Estimated by a model fitted to DFT

estimated r2SCAN+rVV10 gives V3B4(001) (Immm)/MgCl2(0001) (P-3m1) (remark: this method failed a lab check: work of separation) an interfacial work of separation of 0.6 J/m^2.
estimated r2SCAN+rVV10 gives ScB2(11-20) (P6/mmm)/Bi2O2Te(112) (I4/mmm) (remark: this method failed a lab check: work of separation) an interfacial work of separation of 1.8 J/m^2.
estimated r2SCAN+rVV10 predicts that V3Sb(100) (Pm-3n)/AcH2(111) (Fm-3m) has an interfacial work of separation of 1.8 J/m^2.
estimated r2SCAN+rVV10 predicts that B6As(01-12) (R-3m)/Hf2N2S(0001) (P-3m1) has an interfacial work of separation of 2 J/m^2.
estimated r2SCAN+rVV10 gives V3Si(110) (Pm-3n)/SrPd2(111) (Fd-3m) an interfacial work of separation of 2.8 J/m^2.
estimated r2SCAN+rVV10 predicts that PdCoO2(0001) (R-3m)/LiBr(100) (Fm-3m) (remark: this method failed a lab check: work of separation) has an interfacial work of separation of 1.3 J/m^2.
estimated r2SCAN+rVV10 predicts that P63/mmc PdTe(10-10) on Pnma Cr3C2(101) has an interfacial work of separation of 2.2 J/m^2.
estimated r2SCAN+rVV10 predicts that YbIn(110) (Pm-3m)/Ir3Si(101) (I4/mcm) has an interfacial work of separation of 3.5 J/m^2.
estimated r2SCAN+rVV10 predicts that ZrB2(10-11) (P6/mmm)/Ca4Sb2O(001) (I4/mmm) (remark: this method failed a lab check: work of separation) has an interfacial work of separation of 1.7 J/m^2.
estimated r2SCAN+rVV10 gives Ca4As2O(101) (I4/mmm)/SrMg2Sb2(0001) (P-3m1) an interfacial work of separation of 1.1 J/m^2.
estimated r2SCAN+rVV10 predicts that PdCoO2(0001) (R-3m)/ZnO2H2(010) (P212121) (remark: this method failed a lab check: work of separation) has an interfacial work of separation of 2 J/m^2.
estimated r2SCAN+rVV10 gives HfPdSn(100) (F-43m)/MoSe2(0001) (P63/mmc) an interfacial work of separation of 0.7 J/m^2.
estimated r2SCAN+rVV10 gives Li2ZrF6(10-10) (P-31m)/BN(0001) (P63/mmc) an interfacial work of separation of 0.2 J/m^2.
estimated r2SCAN+rVV10 predicts that P63/mmc Ti(10-10) on F-43m ScAuSn(100) (remark: this method failed a lab check: work of separation) has an interfacial work of separation of 3.3 J/m^2.
estimated r2SCAN+rVV10 predicts that HoTe(100) (Fm-3m)/Cu3Sn(021) (Pmmn) has an interfacial work of separation of 1.4 J/m^2.
estimated r2SCAN+rVV10 predicts that Ta3Al2C(100) (P4132)/NdTe(100) (Fm-3m) has an interfacial work of separation of 2 J/m^2.
estimated r2SCAN+rVV10 predicts that YSi2(11-20) (P6/mmm)/CdS(0001)A (P63mc) (remark: this method failed a lab check: work of separation) has an interfacial work of separation of 1.4 J/m^2.
estimated r2SCAN+rVV10 predicts that P6/mmm LaCu2(10-11) on Pm-3m SrHg(100) has an interfacial work of separation of 1.8 J/m^2.
estimated r2SCAN+rVV10 gives SiO2(10-11) (P3221)/ZnP2(001) (P43212) an interfacial work of separation of 1.7 J/m^2.
estimated r2SCAN+rVV10 gives P6/mmm LaGa2(10-11) on P4/mmm NbRu(111) an interfacial work of separation of 3.4 J/m^2.
estimated r2SCAN+rVV10 gives NbP(101) (I41md)/Co(111) (Fm-3m) an interfacial work of separation of 3.8 J/m^2.
estimated r2SCAN+rVV10 gives YB2(10-10) (P6/mmm)/Ir2Si(001) (Pnma) an interfacial work of separation of 4.8 J/m^2.
estimated r2SCAN+rVV10 gives P42/mnm IrO2(101) on P6/mmm NbB2(11-20) an interfacial work of separation of 3.6 J/m^2.
estimated r2SCAN+rVV10 predicts that Nd2O3(01-11) (P-3m1)/MgH2(100) (P42/mnm) has an interfacial work of separation of 1 J/m^2.
estimated r2SCAN+rVV10 predicts that MoTe2(0001) (P63/mmc)/CaCd2P2(0001) (P-3m1) has an interfacial work of separation of 0.5 J/m^2.
estimated r2SCAN+rVV10 gives Te(10-10) (P3121)/BaSiO3(001) (P212121) an interfacial work of separation of 0.3 J/m^2.